Estimates, from a fitted model

# ML-estimated volume modulus [GPa]
ZrCu3.73Ag1.27: 136
Ba0.28Ca0.72FeO2: 98
CaNiAs3: 82
Zn2Os2O7: 194
RuGe2: 169
SnMoO4: 200
Zr3Ni3N: 176
Rb2HgSb4S8: 22.2